README: all listed values are machine-learned estimates of what the stated method would give and should not be cited as calculations or measurements. Some random noise has been added.

Using estimated HSE06, we find that the interstitial-to-cluster binding energy for the Ni_i defect held at a dopant-vacancy complex of composition NV in silicon (remark: all defects neutral) is 3.4 eV.
For reference, the estimated r2SCAN segregation energy (negative when the best interface site is more stable than a site inside the semiconductor) for the CaGe/Si(110) interface with one H atom in an interstitial position (remark: an idealized interface) is about -1.4 eV.
With estimated r2SCAN+rVV10, the relaxed adhesion energy (work per area to split the interface, minimized over which surface keeps the impurity) for La(001) in contact with Hf-ended SrHfO3(101) (orthorhombic perovskite structure) across an interface containing an amount of C equivalent to 1.56 ML (remark: this method failed a lab check: a work of adhesion's change between two substrates) is about 0.35 J/m².
The estimated r2SCAN value of the segregation energy (minimum dopant energy over interface sites minus its energy within the semiconductor) for In occupying one Si site at the boundary between Si(110) and a film of Ru (remark: an idealized interface) is -1.6 eV.
Estimated r2SCAN work of separation (relaxed separated slabs minus the joined interface, per unit area, with the impurity on its preferred side) for In(101) on TaN-ended Ta2N(11-21) (ε-Fe2N structure) with C at an areal density of 8.8 nm^-2 between them (remark: not checked against measurements): 0.7 J/m².
Property: binding energy (separated minus paired, all defects neutral); system: Nb on the Ca sublattice and the Ti interstitial on neighbouring sites in CaF2 (Fm-3m); estimated HSE06 value: 0.9 eV.
Result for an interface holding 11.0 atoms of H per square nanometre between Au(001) and bixbyite-type In2O3(110) (remark: not checked against measurements), estimated r2SCAN level, relaxed work of separation (impurity left on the energetically preferred surface): 0.3 J/m2.
For Mn at an interstitial site located at the Si(001)/amorphous Hf2La2O7 boundary (remark: an idealized interface; a learned potential made the glass), the bulk-to-interface transfer energy (dopant energy at the best interface site minus that in the semiconductor) at the estimated r2SCAN level of theory is about 0.3 eV.
Result for Cu(111) on rutile-type SnO2(101) with H at 13.5 atoms per nm² where the two meet (remark: not checked against measurements), estimated r2SCAN level, work of separation after relaxation: 0.8 J/m².
Q: What is the estimated HSE06 neutral-pair binding energy for the nearest-neighbour configuration of Y at a site normally held by Si and interstitial Fe in SiGe, ordered as zinc blende (the real alloy is random)? A: 1.81 eV.
Method: estimated HSE06; property: interstitial trapping energy; structure: one Pd atom in an interstitial position bound to a dopant-vacancy complex of composition C3V in germanium (remark: all defects neutral); value: 3.2 eV.
Checked the estimated r2SCAN+rVV10 relaxed work of separation for Ni(001) on baddeleyite-type HfO2(001) with a sheet density of 5.7e14 S atoms per cm² between them (remark: this method failed a lab check: a work of adhesion's change between two substrates) and got 0.4 J/m2.
